These calculated values have been blurred a little, so none is exact

ferroelectric orthorhombic HfO2, C on O's site next to C on O's site by approximate HSE06 (remark: a level of C_O–C_O may be missing) -> reaction energy gain for C_O(-1) + C_O(-1) → C_O–C_O(-2) 3 eV